Ra3MoO6 (Fm-3m), (311) surface by ML-r2SCAN meta-GGA => VBM depth below vacuum 3.80 eV
SiO2 (Pnma), (001) surface by ML-r2SCAN meta-GGA => VBM depth below vacuum 8.18 eV